## Bi₂AlNd (P-1, #2)
ML-r²SCAN+rVV10 results
plasma frequency: 2.7 eV

## Cu₂PO₄ (P-1, #2)
ML-r2SCAN meta-GGA results
plasma frequency: 0.9 eV

## Co₈Se₃S₁₃ (R3, #146)
ML-r2SCAN meta-GGA results
plasma frequency: 1.7 eV

## Ga₄YCa₂Ba (R-3m, #166)
ML-r2SCAN meta-GGA results
plasma frequency: 4.3 eV

## Pt₃Mg₂Ge (P6₃/mmc, #194)
ML-r2SCAN meta-GGA results
plasma frequency: 4.1 eV

## NbTiCN (P4/nmm, #129)
ML-r2SCAN meta-GGA results
plasma energy in r2SCAN: 6.6 eV

## Pd₄Ca₂Ba (Immm, #71)
ML-r2SCAN meta-GGA results
plasma frequency: 2.8 eV

## La3Mg5Ga8CuPt6 (P-3m1)
ML-r2SCAN meta-GGA results
plasma frequency: 4.4 eV

## Y8FePt2Se8 (P4/mmm)
ML-r2SCAN meta-GGA results
plasma frequency: 2.4 eV

## GaNbHfC (P-3m1, #164)
ML-r2SCAN meta-GGA results
plasma frequency: 3.3 eV

## Zr₄AgTe₈ (F-43m, #216)
ML-r2SCAN meta-GGA results
plasma energy in r2SCAN: 2.0 eV

## Pd₇AgGa₁₅Ca₁₁ (I-4m2, #119)
ML-r2SCAN meta-GGA results
plasma frequency: 2.9 eV